Surrogate-model predictions

When the Mo(110)/Hf-terminated HfB2(0001) (aluminium diboride structure) interface is calculated with ML-predicted r2SCAN+rVV10 (remark: this method has passed no lab check, and failed one on pairs that react), the separation work is 5.03 J/m^2.
We ran ML-predicted r2SCAN+rVV10 on MnIr(112) grown on ScSi(111) and found that its ideal work of separation (W_sep) is 3.68 J/m^2.
When Fm-3m InTe(100) on Fm-3m ErSb(100) is calculated with ML-predicted r2SCAN+rVV10, the ideal work of separation (W_sep) is 0.99 J/m^2.
When SiO2(110) [I-42d] grown on LiOH(001) is calculated with ML-predicted r2SCAN+rVV10, the ideal work of separation (W_sep) is 2.08 J/m^2.
We ran ML-predicted r2SCAN+rVV10 on PdCoO2(0001) grown on BaZrN2(001) (remark: this method failed a lab check: work of separation) and found that its ideal work of separation (W_sep) is 2.41 J/m^2.
When Ti8C5(01-12) grown on InGaAs2(001) [zincblende (100)] is calculated with ML-predicted r2SCAN+rVV10 (remark: this method failed a lab check: work of separation), the ideal work of separation (W_sep) is 2.26 J/m^2.
When SiTe2(0001) grown on KCl(100) is calculated with ML-predicted r2SCAN+rVV10 (remark: this method failed a lab check: work of separation), the ideal work of separation (W_sep) is 0.18 J/m^2.
We ran ML-predicted r2SCAN+rVV10 on Ru(10-11) grown on Sb(01-15) and found that its ideal work of separation (W_sep) is 2.59 J/m^2.
We ran ML-predicted r2SCAN+rVV10 on Nb(110) grown on ScAlN2(010) [wurtzite (10-10)] (remark: this method failed a lab check: work of separation) and found that its ideal work of separation (W_sep) is 2.48 J/m^2.
We ran ML-predicted r2SCAN+rVV10 on LiZn(111) grown on TiSi2(021) [Cmcm] and found that its ideal work of separation (W_sep) is 1.83 J/m^2.
When Ag(111) grown on ScGe(010) is calculated with ML-predicted r2SCAN+rVV10, the ideal work of separation (W_sep) is 1.69 J/m^2.
When FePt(001) grown on Ni3C(10-14) is calculated with ML-predicted r2SCAN+rVV10, the ideal work of separation (W_sep) is 4.39 J/m^2.